Estimates, from a fitted model

Columns: ML-estimated elastic stiffness constant C11 [GPa]; ML-estimated volume per atom [Å³ per atom]
hexagonal Al0.89Ga0.6B1.4 (P6/mmm): 340, 10.85
ErZn7Fe3: 170, 14.80
tetragonal ScTaO4 (P4_2/mnm): 280, 11.70
TbNi9Ge4: 230, 12.96
Ca3GdH3Cl6: 70, 20.2
Cr3Ho0.03Ir0.97: 370, 12.89
Zn0.33Ni0.67O: 280, 9.46
Al0.03Fe0.97F2: 130, 12.11
Zn0.74Fe0.18Mg0.08BAlO4: 300, 9.07
Ti(MoS4)2: 66, 22.5
Sr2SbP4RhO16: 110, 13.22
LaSb5: 90, 30.2
RbRu3Rh: 210, 18.89
Sc0.98Mg0.0075Co0.0025Sr0.01CO3: 240, 11.41
Ag0.25Na0.75F: 90, 13.27
cubic Nb0.4Mo0.6 (Im-3m): 390, 16.36
ordered Cs0.5Rb0.5Cl: 37, 35.8
F3.4I1.6Sn3: 37, 24.7
Ga10.63Co2.29Ir0.05: 160, 15.64
Bi0.11In0.89: 50, 27.0
ErNbO4: 270, 12.15
Zr(TeO4)2: 260, 12.31
CaHF: 110, 13.22
Fe0.76Zn0.24: 170, 12.50